Estimates for ideal, clean interfaces

Compound	Functional	Remark	Work of separation [J/m²]
R-3m Ti8C5(01-12) on Pm-3m YZn(111)	surrogate r2SCAN+rVV10	-	2.54
Al(100)/YZn(100) stack	surrogate r2SCAN+rVV10	-	2.49
CoAl(110) on CaF2(111) (fluorite structure)	surrogate r2SCAN+rVV10	this method failed a lab check: a work of adhesion's change between two substrates	0.38
VTc(110)/InVO4(001) stack	surrogate r2SCAN+rVV10	this method failed a lab check: work of separation	2.74